Estimates from a network trained on simulations for known or invented materials (not calculations).

Calculations on P213 RuSi(110) on I41/amd CaCrO4(100) with ML-r²SCAN+rVV10 with HSE06 band edges yield a VBM of RuSi relative to CaCrO4 of 3.17 eV.

Calculations on P3221 SiO2(01-11)/Fm-3m Cs2SnCl6(110) with ML-r²SCAN+rVV10 with HSE06 band edges yield a VBM of SiO2 relative to Cs2SnCl6 of -1.11 eV.

With ML-r²SCAN+rVV10 with HSE06 band edges, we obtain for I-42d ZnGeAs2(100)/Fd-3m Ge(110), lattice match 2 a VBM of ZnGeAs2 relative to Ge of -0.44 eV.

With ML-r²SCAN+rVV10 with HSE06 band edges, we obtain for I-42m Cu2HgGeS4(001) on Fd-3m La2Hf2O7(110) a VBM of Cu2HgGeS4 relative to La2Hf2O7 of 2.15 eV.

Calculations on P-3m1 MgI2(01-11)/Fm-3m BaTe(100) with ML-r²SCAN+rVV10 with HSE06 band edges yield a VBM of MgI2 relative to BaTe of -1.32 eV.

Calculations on Fd-3m Si(111)/P63/mmc LaSeF(10-10) with ML-r²SCAN+rVV10 with HSE06 band edges yield a VBM of Si relative to LaSeF of 1.25 eV.

With ML-r²SCAN+rVV10 with HSE06 band edges, we obtain for Fm-3m NaBr(100)/P42/mnm TiO2(100) a VBM of NaBr relative to TiO2 of 1.06 eV.

Calculations on Pnnm CaCl2(010)/P63/mmc WSe2(0001) with ML-r²SCAN+rVV10 with HSE06 band edges yield a VBM of CaCl2 relative to WSe2 of -3.55 eV.

Calculations on P3121 Te(10-10)/F-43m InP(110) with ML-r²SCAN+rVV10 with HSE06 band edges yield a VBM of Te relative to InP of 0.76 eV.

Calculations on Pbca PdSe2(001)/P4/nmm LaCuOSe(102) with ML-r²SCAN+rVV10 with HSE06 band edges yield a VBM of PdSe2 relative to LaCuOSe of 0.07 eV.

Calculations on Pmc21 AlGaN2(010) [wurtzite (10-10)]/Pbcn BiVO4(010) with ML-r²SCAN+rVV10 with HSE06 band edges yield a VBM of AlGaN2 relative to BiVO4 of 0.84 eV.

With ML-r²SCAN+rVV10 with HSE06 band edges, we obtain for Fm-3m AgCl(100)/P63/mmc AgCoO2(0001) a VBM of AgCl relative to AgCoO2 of -0.55 eV.